These calculated values have been blurred a little, so none is exact.

Evaluating the electron barrier for the ZrN/GaN (101̄0) metal-semiconductor junction (remark: this method failed its lab check) with approximate r2SCAN with HSE06 band edges gives 0.3 eV.
Approximate r2SCAN+rVV10 with HSE06 band edges predicts the electron barrier for Ta(110) on Al2O3(11−20) (corundum structure) to be 2.97 eV.
The electron barrier obtained with approximate r2SCAN+rVV10 with HSE06 band edges for Ti₂GaN (101̄0) [P6₃/mmc] on top of ZrSiO₄ (100) [I4₁/amd] (remark: this method failed a lab check: a barrier's change between two metals on one substrate) is about 0.88 eV.
The approximate r2SCAN with HSE06 band edges prediction for the electron barrier of the PtZn/SiGe (110) metal-semiconductor junction (remark: this method failed its lab check) is about 0.63 eV.
Note that the approximate r2SCAN with HSE06 band edges electron barrier for the Sc₃Si₅/Si (100) metal-semiconductor junction, with Ge segregated at the interface (remark: this method failed its lab check) is about 0.39 eV.
For MoSi₂ (001) [I4/mmm] on top of Ca₄Sb₂O (001) [I4/mmm] (remark: this method failed a lab check: a barrier's change between two metals on one substrate), we find the approximate r2SCAN+rVV10 with HSE06 band edges electron barrier to be about 0.19 eV.
Note that the approximate r2SCAN+rVV10 with HSE06 band edges electron barrier for Ta₄AlC₃ (0001) [P6₃/mmc] on top of TlInSe₂ (100) [I4/mcm] (remark: this method failed a lab check: a barrier's change between two metals on one substrate) is about 0.36 eV.
For VRh₃ (100) [Pm3̄m] on top of FeSe₂ (101) [Pnnm] (remark: this method failed a lab check: a barrier's change between two metals on one substrate), the electron barrier at the approximate r2SCAN+rVV10 with HSE06 band edges level of theory is 0.46 eV.
Q: What is the approximate r2SCAN+rVV10 with HSE06 band edges electron barrier for ZrSi₂ (001) [Cmcm] on top of SnO₂ (101) [P4₂/mnm] (remark: this method failed a lab check: a barrier's change between two metals on one substrate)? A: about 0.1 eV.
For LaSe (100) [Fm3̄m] on top of KLaTe₂ (101̄4) [R3̄m] (remark: this method failed a lab check: a barrier's change between two metals on one substrate), the electron barrier expected from approximate r2SCAN+rVV10 with HSE06 band edges is 0.20 eV.
